According to ML-r2SCAN meta-GGA, TaC on Ge(111) has an energy per unit interface area of 1.30 J m-2.
According to ML-r2SCAN meta-GGA, TaPt3 on 4H-SiC(0001) has an energy per unit interface area of 1.35 J m-2.
At the ML-r2SCAN meta-GGA level, Dy on AlGaSb2(001) shows an energy per unit interface area of -2.32 J m-2.
According to ML-r2SCAN meta-GGA, Nb3Ga2 on GaN(0001) has an energy per unit interface area of 1.71 J m-2.
At the ML-r2SCAN meta-GGA level, AuCu3 on GaN(000-1) shows an energy per unit interface area of 1.50 J m-2.
At the ML-r2SCAN meta-GGA level, Eu on ZnO(10-10) shows an energy per unit interface area of -5.22 J m-2.
According to ML-r2SCAN meta-GGA, YB12 on Cd2SeTe(001) has an energy per unit interface area of 1.52 J m-2.
At the ML-r2SCAN meta-GGA level, Sn on GaP(110) shows an energy per unit interface area of 0.61 J m-2.
According to ML-r2SCAN meta-GGA, La2Sn5 on CdSe(0001) has an energy per unit interface area of -0.90 J m-2.
At the ML-r2SCAN meta-GGA level, TiAl2 on GaP(110) shows an energy per unit interface area of 0.81 J m-2.
According to ML-r2SCAN meta-GGA, MgRh on GaN(0001) has an energy per unit interface area of 1.48 J m-2.
At the ML-r2SCAN meta-GGA level, NbB2 on AlN(10-10) shows an energy per unit interface area of 2.41 J m-2.